Estimates for ideal, clean interfaces

orthorhombic Sr2In2O5(100) grown on cubic CsCl(100) was studied in estimated r2SCAN+rVV10, where its work of separation W_sep equals 1 J m⁻².

Within estimated r2SCAN+rVV10, orthorhombic Ni3B(001) grown on γ′-Cu3Al(100) is found to have a work of separation W_sep of 3.9 J m⁻².

Within estimated r2SCAN+rVV10, hexagonal La10Si8O3(10-10) grown on rock-salt PaN(100) is found to have a work of separation W_sep of 1.9 J m⁻².

Pnma PdSi(101) on Fm-3m TiC(100) was studied in estimated r2SCAN+rVV10, where its work of separation W_sep equals 2.3 J m⁻².